Surrogate-model predictions for possibly hypothetical materials

The (100) surface of Bi2MgSnO6 (P21/c) (from the bulk band edges) was studied in ML-HSE06 hybrid DFT, where its IP equals 6.37 eV.
the In(001)–1L-ZrNCl interface was studied in ML-r2SCAN+rVV10 with HSE06 band edges (remark: this method failed a lab check), where its Schottky barrier height for electrons equals 0.18 eV.
Within ML-r2SCAN+rVV10, bilayer ZrCl₃ (remark: this method failed a lab check) is found to have an energy per unit area required to separate the layers of 0.194 J/m2.
Within ML-r2SCAN+rVV10, glassy As₃₂Se₂₂S₄₆ (remark: a learned potential made the glass) is found to have a density of 3.39 g/cm³.
Ca1 O2 Zn1 (Pna2₁) was studied in ML-HSE06 hybrid DFT, where its ε_inf equals 3.23.
Mg5 Sr3 Te8 (R3̄m) (at T = 300 K) was studied in ML-r2SCAN+rVV10, where its isotopically pure κph equals 1.52 W/mK.
glassy Ge₃₅Se₅₁S₁₄ was studied in ML-r2SCAN+D3 (remark: a learned potential made the glass), where its ΔE_form equals -0.20 eV atom⁻¹.
Within ML-r2SCAN+rVV10, glassy W₅₄Ge₁₃As₂₂Sb₁₁ (remark: a learned potential made the glass) is found to have a per-atom formation energy of 0.29 eV atom⁻¹.
Within ML-r2SCAN+rVV10 with HSE06 band edges, a Sb substitutional on Te in Ba1 Ca5 Te6 (C2/m) (optimal growth conditions for forming the defect) (remark: further charges may be stable) is found to have an energy of defect formation with the Fermi level at the gap centre of 0.66 eV.
crystalline NbTc on amorphous Al2O3 was studied in ML-r2SCAN meta-GGA (remark: a learned potential made the glass; this method failed a lab check), where its effective work function equals 4.18 eV.
Within ML-HSE06 hybrid DFT, Ca3 Ge1 Si2 Sr3 (P6̄2m) is found to have a predicted VBM–CBM gap of 0.40 eV.
Within ML-r2SCAN with HSE06 band edges, an As monovacancy in As1 Cs1 In2 S2 (I4̄m2) (remark: further charges may be stable) is found to have an acceptor level (0/1-) above Ev of 1.34 eV.
tetragonal HgI₂(001) with an orthorhombic NiGe(001) overlayer, lattice match 2 was studied in ML-r2SCAN+rVV10 with HSE06 band edges (remark: this method failed a lab check), where its Schottky barrier height for electrons equals 0.11 eV.
Within ML-r2SCAN+rVV10 with HSE06 band edges, hexagonal WS₂(0001)/cubic C(110), lattice match 2 is found to have a valence band offset of WS₂ with respect to C of 1.34 eV.
a largely disordered Sr₃Ca gate on a-ZrO₂, with 4.5 interfacial O atoms per nm² was studied in ML-r2SCAN meta-GGA (remark: a learned potential made the glass; this method failed a lab check), where its effective work function equals 3.46 eV.
Within ML-r2SCAN meta-GGA, Ca4 Fe1 O8 Ta1 (Cmmm) is found to have a compression modulus of 135 GPa.